ML-DFT (r2SCAN) predicts that amorphous SiO2/HfO2 with an oxide layer of 75% La and 25% Ta (remark: a learned potential made the glass; this method failed a lab check; the HfO2 is largely crystalline) has a V<sub>t</sub> shift of -0.501 V.

ML-hybrid DFT (HSE06) predicts that MnLu<sub>2</sub>S<sub>4</sub> thiospinel has a predicted E<sub>gap</sub> of 2.64 eV.